Output of a DFT surrogate for possibly hypothetical materials (not calculations)

With ML-r2SCAN+rVV10, we obtain for ZrNCl monolayer in contact with ZrSiS a unrelaxed work of separation of 0.2 J/m².
With ML-RPBE, we obtain for a (001)-oriented surface of CoO₄Ta in C2/m, monoclinic an adsorption energy of OH by RPBE of 1.3 eV.
With ML-r2SCAN+rVV10 with HSE06 band edges, we obtain for Fm-3m NaBr(100) on R-3 Zn2SiO4(21-31) a valence offset (film less substrate) of 0.4 eV.
Calculations on an InAlSb (50% In)/InGaSb (50% In) heterostructure, pseudomorphic on AlAs₀.₃₇₅Sb₀.₆₂₅(001) with ML-HSE06 + spin-orbit coupling (remark: this method failed a lab check) yield an electron barrier from the first layer into the second of -0.3 eV.